Ge0.875Sn0.125/Si0.875Ge0.125 on Si0.5Ge0.5(110) by ML-HSE06 with spin–orbit coupling (remark: this method failed a lab check) => VBO (Ge0.875Sn0.125 − Si0.875Ge0.125) 1.02 eV
Ho2TmP3Pd3 [P2] by ML-r²SCAN+rVV10 => modulus of elasticity in shear 60 GPa
a-SiLaON (29.7 at.% Si, 5.2 at.% La, 60.5 at.% O and 4.6 at.% N) by ML-DFT (r2SCAN) (remark: a learned potential made the glass) => estimated band gap E_g including band-tail states 3.87 eV
La2Ni3ZnSi4 [P-4m2] by ML-DFT (r2SCAN) => estimated energy band gap 0.00 eV
Rb5Y2Sc3O10 [C2/m], (11-1) slab by ML-r²SCAN+rVV10 => valence band maximum below the vacuum level 3.56 eV
interface between Au(001) and monazite-type LaPO4(001) by ML-r²SCAN+rVV10 (remark: this method failed a lab check) => ideal work of separation 0.61 J/m²
Ga0.625In0.375Sb/Hg0.125Cd0.8125Mg0.0625Se interface grown on In0.125Al0.875Sb(001) by ML-HSE06 with spin–orbit coupling (remark: this method failed a lab check) => CBO (Hg0.125Cd0.8125Mg0.0625Se − In0.375Ga0.625Sb) -0.46 eV
InAl2Sb3 [Cc] by ML-r²SCANh => static ε_r 12.2
CaPdO3 [Cmcm], (130) slab by ML-DFT (r2SCAN) => DFT-r2SCAN adsorption energy of atomic hydrogen -1.91 eV
Ca2Zr3O8 [C2/m] by ML-DFT (r2SCAN) => static ε_r 17.2
interface between Au2Pb and SiGe(001) by ML-DFT (r2SCAN) => interface energy per unit area 0.41 J/m²
Rb4InY3Te8 [R-3m], Y–In antisite pair, charge: 0 by ML-r²SCAN+rVV10 => antisite pair formation energy (nearby sites) -0.17 eV
NiCoMnMo4B7N7S8H6 [P-3], (0001) slab by ML-r²SCAN+rVV10 => valence band maximum below the vacuum level 4.51 eV
HC(NH2)2SnI3 [Amm2], T/K = 300 by ML-DFT (r2SCAN) => monoisotopic lattice thermal conductivity 1.41 W/mK
ScAg2Zn3 [P6/mmm] by ML-DFT (r2SCAN) => compression modulus 100 GPa
Ru [P6_3/mmc], dilute solid solution of platinum by ML-DFT (r2SCAN) => enthalpy of solution from the pure element 0.10 eV
K4ScRh3S8 [R-3m] by ML-DFT (r2SCAN) => effective mass of a hole (m*_h) 1.74 mₑ
Mn3Ga2Al2 [C2/m] by ML-DFT (PBEsol) => intrinsic resistivity at 300 K 67 uOhm cm
AlBO3 [R-3c], (10-14) slab, from the bulk band edges by ML-r²SCAN+U => valence band maximum below the vacuum level 8.43 eV
C4H6AgN3 [Pna2_1] by ML-r²SCAN+rVV10 => conduction-band effective mass 2.03 mₑ
interface between Ti2N and Si(111), with Hf segregation by ML-r²SCAN with HSE06 band edges (remark: this method failed a lab check) => barrier height Φ_Bn 0.32 eV
BAsO3Se [P1] by ML-r²SCAN+rVV10 => formation enthalpy -1.50 eV atom⁻¹
Mo2SeO3 [P3m1], O on Mo's site, in the growth that favours it most by ML-r²SCAN+rVV10 with HSE06 band edges (remark: further charges may be stable) => defect formation energy E^f for a mid-gap Fermi level 4.91 eV
interface between Sn(100) and BaO-terminated cubic perovskite-type BaTiO3(001) by ML-r²SCAN+rVV10 (remark: this method failed a lab check) => ideal work of separation 0.49 J/m²